{"compound": "VPt3 on BP(001)", "method": "ML-DFT (r2SCAN)", "energy per unit interface area [J/m²]": 1.03}
{"compound": "BaCaBe(SO4)F4", "space_group": "I-4m2", "method": "ML-r2SCAN+rVV10", "predicted bandgap [eV]": 7.16}
{"compound": "Mg2(O2)Cl2", "space_group": "P-3m1", "method": "ML-r2SCAN+rVV10", "predicted bandgap [eV]": 3.95}
{"compound": "CaZr0.25Sn0.75O3/Ca0.5Pb0.5Hf0.5Ti0.5O3 interface on a (001) Ba0.5Pb0.5Hf0.75Ti0.25O3 substrate", "method": "an ML model of a dielectric-dependent hybrid+SOC", "remark": "this method failed a lab check", "valence-band edge of CaZr0.25Sn0.75O3 above that of Ca0.5Pb0.5Hf0.5Ti0.5O3 [eV]": -1.67}
{"compound": "MnHf2(PO4)3", "space_group": "P-1", "method": "ML-hybrid DFT (HSE06)", "predicted bandgap [eV]": 4.19}
{"compound": "MnZr6I12", "space_group": "R-3", "method": "ML-DFT (r2SCAN)", "elastic shear modulus [GPa]": 12.3}
{"compound": "Na2MgGeO4", "space_group": "I-4", "method": "ML-DFT (r2SCAN)", "remark": "without LO-TO splitting", "maximum zone-center phonon frequency (no LO-TO splitting) [cm-1]": 754}
{"compound": "Ge40Sb25Se35 glass", "method": "ML-DFT (r2SCAN)", "remark": "a learned potential made the glass", "static dielectric constant ε0": 26.1}
{"compound": "amorphous Al0.8Si0.2O1.6/InP interface", "method": "ML-r2SCAN with hybrid band edges", "remark": "a learned potential made the glass; this method failed a lab check", "CBO (Al0.8Si0.2O1.6 relative to InP) [eV]": 3.25}
{"compound": "In in Ta at 700 K", "method": "ML-DFT (r2SCAN)", "intergranular segregation free energy [eV]": -0.35}
{"compound": "W(110) on WO2(100) (tugarinovite structure)", "method": "ML-r2SCAN+rVV10", "remark": "this method failed a lab check", "reversible work per unit area to separate the interface into two free surfaces [J/m²]": 2.79}
{"compound": "crystalline AlIr on amorphous ZrO2", "method": "ML-DFT (r2SCAN)", "remark": "a learned potential made the glass", "unrelaxed interfacial separation energy per unit area [J/m²]": 2.95}
{"compound": "amorphous ZrO2–Mn3Co interface", "method": "ML-DFT (r2SCAN)", "remark": "a learned potential made the glass; this method failed a lab check", "effective gate work function φm,eff [eV]": 4.26}
{"compound": "(101) Sr3Cu2Sc2O5Se2 surface", "space_group": "I4/mmm", "system": "from the bulk band edges", "method": "ML-hybrid DFT (HSE06)", "E_vac − E_VBM [eV]": 3.93}
{"compound": "RbCaVO4", "space_group": "P21", "method": "ML-hybrid DFT (HSE06)", "E_form [eV/atom]": -2.67}
{"compound": "Ba(110)/TiN(001) (rock salt structure)", "method": "ML-r2SCAN+rVV10", "remark": "this method failed a lab check", "reversible work per unit area to separate the interface into two free surfaces [J/m²]": 0.99}
{"compound": "YAu in contact with ZnS(001)", "method": "ML-DFT (r2SCAN)", "energy per unit interface area [J/m²]": -1.34}
{"compound": "monolayer Bi2Te3 on As(01-12)", "method": "ML-r2SCAN+rVV10", "unrelaxed separation energy per unit area [J/m²]": 0.33}
{"compound": "NaAlO2", "space_group": "R-3m", "system": "single Na ↔ Al site swap, charge: 0", "method": "ML-DFT (r2SCAN)", "ΔE for site exchange of a nearby atom pair [eV]": 3.26}
{"compound": "(011) GdAsO4 surface", "space_group": "P21/c", "method": "ML-DFT (r2SCAN)", "γ_surf [J/m²]": 0.69}
{"compound": "In0.5Al0.5As0.5Sb0.5/GaAlAs (81.25% Ga) interface on a (001) GaSb substrate", "method": "ML-HSE06+SOC", "remark": "this method failed a lab check", "valence-band edge of In0.5Al0.5As0.5Sb0.5 above that of Ga0.8125Al0.1875As [eV]": -0.14}
{"compound": "amorphous Sb54Ta46 oxynitride with 6% N", "method": "ML-hybrid DFT (HSE06)", "remark": "a learned potential made the glass", "predicted Eg (with band tails) [eV]": 3.65}
{"compound": "ZrSnSi2Se6", "space_group": "C2", "method": "ML-r2SCAN and r2SCAN+rVV10", "static relative permittivity": 19.4}
{"compound": "amorphous Y42Si33Al25 oxide", "method": "ML-r2SCAN+rVV10", "remark": "a learned potential made the glass", "ΔE_form [eV/atom]": -3.43}